Surrogate-model predictions

estimated r2SCAN+rVV10 gives I4/mmm Hf3Te2(001) on I4/mmm NbGa3(112) a work of separation per unit area of 0.92 J/m². estimated r2SCAN+rVV10 predicts that the WC(11-20)/Ba2MgWO6(111) interface (remark: this method failed a lab check: work of separation) has a work of separation per unit area of 2.29 J/m².